Formula	Symmetry	Method	Remark	Result
Ti2MoIr2Ge2	R3m	ML-r2SCAN meta-GGA	-	formation enthalpy -0.71 eV/atom
amorphous In53Zn30Cu17 oxide	-	ML-r2SCAN+rVV10	a learned potential made the glass	energy of formation ΔEf -1.64 eV/atom